These calculated values have been blurred a little, so none is exact

We ran approximate HSE06 on Ti on the Hf sublattice paired with the Mg-on-Hf substitution at nearest-neighbour distance in polar orthorhombic HfO2 and found that its transition level below conduction band (-2/-3) is 1.72 eV. When the P_Si-P_Si pair in diamond cubic Si is calculated with approximate HSE06, the transition level below conduction band (+2/+1) is 0.61 eV. We ran approximate HSE06 on Al substituting for C with the B-on-C substitution as its nearest neighbour in diamond (C) and found that its +1/0 thermodynamic level below the CBM is 5.55 eV. We ran approximate HSE06 on a vacancy of Ga next to interstitial F in wurtzite GaN (P63mc) (remark: v_Ga–F_i(-4) may not be converged; v_Ga–F_i can rearrange into a lower defect) and found that its -2/-4 level below the conduction band minimum is 0.79 eV.